Formula; Method; Remark; Electron barrier [eV]
tetragonal Ni3P (100)/orthorhombic Sc2Te3 (001); ML-r²SCAN+rVV10 with HSE06 band edges; this method failed a lab check; 0.27